Estimates for ideal, clean interfaces

- PbWO4(101) covered by Ag(111): ML-predicted r2SCAN+rVV10 (remark: this method failed a lab check: a work of adhesion's change between two substrates) interfacial work of separation 0.54 J/m^2
- Fm-3m K2O(111) on R3m BaTiO3(11-20): ML-predicted r2SCAN+rVV10 interfacial work of separation 0.38 J/m^2
- Fm-3m NaF(100) with a Pm-3n Cr3Si(111) overlayer: ML-predicted r2SCAN+rVV10 (remark: this method failed a lab check: work of separation) interfacial work of separation 0.93 J/m^2
- R3c BiFeO3(11-20) with a Cmce BaSiN2(010) overlayer: ML-predicted r2SCAN+rVV10 interfacial work of separation 0.75 J/m^2
- R-3m HgIn(10-14) on P4/nmm AcOCl(001): ML-predicted r2SCAN+rVV10 (remark: this method failed a lab check: work of separation) interfacial work of separation 0.31 J/m^2
- P63/mmc AlTi4N3(0001) with a Pm-3m NdB6(111) overlayer: ML-predicted r2SCAN+rVV10 interfacial work of separation 3.88 J/m^2
- P42/nmc HfO2(001) on I4/mmm Ca4P2O(001): ML-predicted r2SCAN+rVV10 interfacial work of separation 0.94 J/m^2
- P-3m1 HfS2(0001) with an I4/mmm OsAl2(101) overlayer: ML-predicted r2SCAN+rVV10 interfacial work of separation 0.74 J/m^2
- P63mc MoN(10-10) on I41/a BaWO4(001): ML-predicted r2SCAN+rVV10 (remark: this method failed a lab check: work of separation) interfacial work of separation 1.36 J/m^2
- P63/mmc K3Sb(0001) with a Pmc21 AlInN2(100) [wurtzite (11-20)] overlayer: ML-predicted r2SCAN+rVV10 interfacial work of separation 0.64 J/m^2
- R3m NiS(02-21) with a Fddd TiSi2(010) overlayer: ML-predicted r2SCAN+rVV10 interfacial work of separation 2.39 J/m^2
- F-43m ScPtSb(110) with a Fm-3m SnTe(110) overlayer: ML-predicted r2SCAN+rVV10 interfacial work of separation 1.45 J/m^2
- F-43m BeTe(111)A with a P63/mcm Hf5Al3N(0001) overlayer: ML-predicted r2SCAN+rVV10 (remark: this method failed a lab check: work of separation) interfacial work of separation 2.45 J/m^2
- P-6m2 ZrTe(10-11) with a Pm-3m SmRh(110) overlayer: ML-predicted r2SCAN+rVV10 interfacial work of separation 2.43 J/m^2
- P63/mmc TaS2(0001) with a P63/mmc V2GaC(0001) overlayer: ML-predicted r2SCAN+rVV10 interfacial work of separation 3.26 J/m^2
- P4/mmm BaNb4O6(001) on P4/mmm TiAlN2(001) [rock salt (100)]: ML-predicted r2SCAN+rVV10 interfacial work of separation 3.04 J/m^2